Estimated by a model fitted to DFT

P6/mmm LaZn5(11-21) on I4/mcm W5Si3(100) by ML-predicted r2SCAN+rVV10 -> work of separation 2.54 J/m²
Ta₂Ni(110) on top of Sr(10-10) by ML-predicted r2SCAN+rVV10 -> work of separation 2.34 J/m²
MgTe(10-10) on top of Ag₂BaS₂(0001) by ML-predicted r2SCAN+rVV10 -> work of separation 0.77 J/m²
TiTc(110) on top of TiAl₃(112) by ML-predicted r2SCAN+rVV10 -> work of separation 4.44 J/m²
P-6m2 TaN(10-11) on Fm-3m Al(110) by ML-predicted r2SCAN+rVV10 -> work of separation 3.78 J/m²
Nb₃Te(100) on top of LaSn₃(100) by ML-predicted r2SCAN+rVV10 -> work of separation 2.6 J/m²
TaN(11-20) [P-62m] on top of WN(10-10) by ML-predicted r2SCAN+rVV10 -> work of separation 2.17 J/m²
Pm-3m FeNi3(100) on Fd-3m C(110) by ML-predicted r2SCAN+rVV10 (remark: this method failed a lab check: work of separation) -> work of separation 4.69 J/m²
Pm-3m ScRh3(111) on P-6m2 LiPd(10-11) by ML-predicted r2SCAN+rVV10 -> work of separation 3 J/m²
Al(100) on top of TaSb₂(20-1) by ML-predicted r2SCAN+rVV10 -> work of separation 1.47 J/m²
tugarinovite-type WO₂(100) with an Ag(001) overlayer by ML-predicted r2SCAN+rVV10 (remark: this method has passed no lab check, and failed one on pairs that react) -> work of separation 1.15 J/m²
TiAl(110) on top of t-ZrO₂(001) by ML-predicted r2SCAN+rVV10 (remark: this method failed a lab check: work of separation) -> work of separation 1.71 J/m²
Mo(110) on top of HfRu(100) by ML-predicted r2SCAN+rVV10 -> work of separation 5.16 J/m²
ScSi(010) on top of ZnGeAs₂(110) by ML-predicted r2SCAN+rVV10 (remark: this method failed a lab check: work of separation) -> work of separation 1.62 J/m²
NbIr(110) on top of Sb₂Se₃(100) by ML-predicted r2SCAN+rVV10 (remark: this method failed a lab check: work of separation) -> work of separation 2.51 J/m²
Al(100) on top of BaMg₂P₂(0001) by ML-predicted r2SCAN+rVV10 (remark: this method failed a lab check: work of separation) -> work of separation 0.87 J/m²
LaTe(100) on top of ZrN(100) by ML-predicted r2SCAN+rVV10 -> work of separation 1.03 J/m²
BaAu₂P₄(001) on top of Th₃N₄(0001) by ML-predicted r2SCAN+rVV10 -> work of separation 1.3 J/m²
LuRh₂(110) on top of InGaAs₂(100) [zincblende (110)] by ML-predicted r2SCAN+rVV10 (remark: this method failed a lab check: work of separation) -> work of separation 2.67 J/m²
LiZn(100) on top of TiO(20-1) by ML-predicted r2SCAN+rVV10 -> work of separation 2.02 J/m²
Be(0001) on top of GeSe(001) by ML-predicted r2SCAN+rVV10 (remark: this method failed a lab check: work of separation) -> work of separation 0.59 J/m²
Cu₂CdGeTe₄(001) on top of AlAs(100) by ML-predicted r2SCAN+rVV10 -> work of separation 0.93 J/m²
cubic GeTe(100) on top of MgSiAs₂(101) by ML-predicted r2SCAN+rVV10 -> work of separation 0.8 J/m²
LiPd(0001) on top of AlF₃(10-14) by ML-predicted r2SCAN+rVV10 (remark: this method failed a lab check: work of separation) -> work of separation 1.36 J/m²
Pnma Nb2C(201) on Cmcm CsCuO(110) by ML-predicted r2SCAN+rVV10 (remark: this method failed a lab check: work of separation) -> work of separation 1.38 J/m²
ScB₂(10-11) on top of Ta₂C(0001) by ML-predicted r2SCAN+rVV10 -> work of separation 4.29 J/m²
Ta₂N(11-2-1) on top of Na(100) by ML-predicted r2SCAN+rVV10 -> work of separation 1.11 J/m²
In(110) on top of Hf(10-11) by ML-predicted r2SCAN+rVV10 -> work of separation 2.78 J/m²
Rh(100) on top of SrCO₃(101) by ML-predicted r2SCAN+rVV10 (remark: this method failed a lab check: work of separation) -> work of separation 0.81 J/m²
Ti(0001) on BeO(11−20) (wurtzite structure) by ML-predicted r2SCAN+rVV10 (remark: this method failed a lab check: a work of adhesion's change between two substrates) -> work of separation 1.91 J/m²
ErAs(100) on top of GaGeTe(0001) by ML-predicted r2SCAN+rVV10 (remark: this method failed a lab check: work of separation) -> work of separation 0.37 J/m²
Ni₃B(011) on top of TiTc(110) by ML-predicted r2SCAN+rVV10 -> work of separation 4.86 J/m²